Q: What does ML-r2SCAN+rVV10 with HSE06 band edges give for the rhombohedral La4Ti3O12(10-14)/hexagonal SrAgP(10-12) heterojunction?
A: The E_v(La4Ti3O12) - E_v(SrAgP) is -3.78 eV.

Q: What does ML-r2SCAN+rVV10 with HSE06 band edges give for the cubic SrTe(100)/monoclinic InTaO4(110) heterojunction, lattice match 2?
A: The E_v(SrTe) - E_v(InTaO4) is 3.13 eV.